Surrogate-model predictions

Ru(10-11) deposited on Rh(111) | ML-estimated r²SCAN+rVV10 | W_sep 5.52 J/m2
Cr3C2(100) deposited on MnSb(10-10) | ML-estimated r²SCAN+rVV10 | W_sep 2.93 J/m2
Ni2Ge(101) deposited on Tl(10-10) | ML-estimated r²SCAN+rVV10 | W_sep 1.52 J/m2
Ir(111) deposited on NiAl(110) | ML-estimated r²SCAN+rVV10 | W_sep 4.85 J/m2
Co2MnAl(111) deposited on PtSi(101) | ML-estimated r²SCAN+rVV10 | W_sep 3.96 J/m2
RuB2(110) deposited on FePt(101) | ML-estimated r²SCAN+rVV10 | W_sep 3.82 J/m2
Y3Ge4(001) deposited on Ga(001) | ML-estimated r²SCAN+rVV10 | W_sep 1.64 J/m2
LuMg(110) deposited on CuGaS2(110) | ML-estimated r²SCAN+rVV10 (remark: this method failed a lab check: work of separation) | W_sep 2.43 J/m2
C2/c Cu6Sn5(110) on I41md NbP(001) | ML-estimated r²SCAN+rVV10 | W_sep 3.27 J/m2
TiRu(110) deposited on Si(110) | ML-estimated r²SCAN+rVV10 (remark: this method failed a lab check: work of separation) | W_sep 4.07 J/m2
Hf(0001) deposited on Co2FeAl(110) | ML-estimated r²SCAN+rVV10 | W_sep 4.4 J/m2
V3S(101) deposited on Mo5Ge3(100) | ML-estimated r²SCAN+rVV10 | W_sep 3.19 J/m2
Ti2AlC(0001) deposited on Cs2PtCl6(111) | ML-estimated r²SCAN+rVV10 (remark: this method failed a lab check: work of separation) | W_sep 1.86 J/m2
Fd-3m NdPt2(110) on Pnma CaSnO3(001) | ML-estimated r²SCAN+rVV10 (remark: this method failed a lab check: work of separation) | W_sep 2.44 J/m2
Nb4O5(100) deposited on YPtSb(110) | ML-estimated r²SCAN+rVV10 (remark: this method failed a lab check: work of separation) | W_sep 2.75 J/m2
TaAs(001) deposited on Hf3Si2(110) | ML-estimated r²SCAN+rVV10 | W_sep 4.32 J/m2
ZrSi2(010) deposited on LaAsTe(001) | ML-estimated r²SCAN+rVV10 (remark: this method failed a lab check: work of separation) | W_sep 1.7 J/m2
Os(10-11) deposited on Sr2Si(001) | ML-estimated r²SCAN+rVV10 (remark: this method failed a lab check: work of separation) | W_sep 2.98 J/m2
ZrW2(110) deposited on ScGe2(010) | ML-estimated r²SCAN+rVV10 | W_sep 4.23 J/m2
R-3m Pt2Te3(0001) on I-42m Ag2BaGeS4(100) | ML-estimated r²SCAN+rVV10 (remark: this method failed a lab check: work of separation) | W_sep 0.31 J/m2
TiAl(101) coating on Li3PO4(110) | ML-estimated r²SCAN+rVV10 (remark: this method failed a lab check: a work of adhesion's change between two substrates) | W_sep 0.74 J/m2
HfTe3(001) deposited on Fe3Si(100) | ML-estimated r²SCAN+rVV10 | W_sep 2.16 J/m2
Na(110) deposited on Sc3InN(110) | ML-estimated r²SCAN+rVV10 | W_sep 0.85 J/m2
Re(0001) coating on CaMoO4(112) | ML-estimated r²SCAN+rVV10 (remark: this method failed a lab check: a work of adhesion's change between two substrates) | W_sep 1.03 J/m2
Ti2AlN(0001) deposited on LiBr(100) | ML-estimated r²SCAN+rVV10 (remark: this method failed a lab check: work of separation) | W_sep 0.74 J/m2
Co2AlSi2(01-11) deposited on BaO2(001) | ML-estimated r²SCAN+rVV10 (remark: this method failed a lab check: work of separation) | W_sep 1.88 J/m2
Hf2Ge(101) deposited on Ta2C(0001) | ML-estimated r²SCAN+rVV10 | W_sep 4.13 J/m2
GaBO3(10-14) deposited on KBr(100) | ML-estimated r²SCAN+rVV10 | W_sep 0.42 J/m2
Sb2S3(100) deposited on ZnF2(100) | ML-estimated r²SCAN+rVV10 | W_sep 0.32 J/m2
R-3m MoB2(10-11) on Pnnm CaBr2(100) | ML-estimated r²SCAN+rVV10 (remark: this method failed a lab check: work of separation) | W_sep 1.1 J/m2
TaB2(10-11) deposited on Xe(110) | ML-estimated r²SCAN+rVV10 (remark: this method failed a lab check: work of separation) | W_sep 0.22 J/m2
TaB(111) deposited on ScGe(111) | ML-estimated r²SCAN+rVV10 | W_sep 3.26 J/m2